compound & space group & case & functional & remark & result \\
\hline
V2AgKSe2O12 & P-1 & - & ML-r2SCAN+U & - & estimated band gap E_g 1.59 eV \\
Ag2HgSiTe4 & I-4 & - & ML-HSE06, on the structure from r2SCAN & - & ε_∞ (HSE06) 9.4 \\
V2CrSbO5F9 & P3m1 & - & ML-hybrid DFT (HSE06) & - & estimated band gap E_g 3.10 eV \\
amorphous Zr59Sn28In13 oxide & - & - & ML-DFT (r2SCAN) & a learned potential made the glass & static dielectric constant 19.3 \\
a-GeSiSe (atomic ratio Ge:Si:Se = 12:41:47) & - & - & ML-r2SCAN+rVV10 & a learned potential made the glass & Young's modulus 34.2 GPa \\
Ba2Zn3Ge & Fmmm & - & ML-DFT (r2SCAN) & - & bare plasma frequency ω_pl 2.35 eV \\
Th3P4(110) with a GeSe(001) overlayer & - & - & ML-r2SCAN+rVV10 with HSE06 band edges & - & valence band offset of GeSe with respect to Th3P4 0.18 eV \\
Ga2InSr5 & I4/mcm & - & ML-DFT (r2SCAN) & - & estimated band gap E_g 0.00 eV \\
Mn3V2AsO12 & C2/m & (010) surface, from the bulk band edges & ML-r2SCAN+U & - & ionization potential (IP) 6.42 eV \\
a-InGeSiSe (atomic ratio In:Ge:Si:Se = 13:19:29:39) & - & - & ML-r2SCAN with HSE06's shift & a learned potential made the glass; this method failed a lab check & estimated Tauc gap energy E_T 0.92 eV \\
amorphous Si86Y9B5 oxynitride with 28% N & - & - & ML-r2SCAN+rVV10 & a learned potential made the glass & formation energy E_f -2.41 eV atom⁻¹ \\
Rh4YCaGe4 & P4/mmm & - & ML-DFT (r2SCAN) & - & ΔH_f -0.90 eV atom⁻¹ \\
InSr4N & Cmcm & neutral Va_N defect, N-rich & ML-DFT (r2SCAN) & - & formation energy E_f 2.19 eV \\
GaRh4GeAs2 & Pm & (121) face & ML-r2SCAN+rVV10 & - & E_surf 1.69 J/m² \\
LiYF4(112)–Ir(001) interface & - & - & ML-r2SCAN+rVV10 with HSE06 band edges & - & n-type Schottky barrier 4.86 eV \\
GaSe & R3m & N_Se defect & ML-r2SCAN+rVV10 with HSE06 band edges & further charges may be stable & E(0/-1) - E_VBM 0.18 eV \\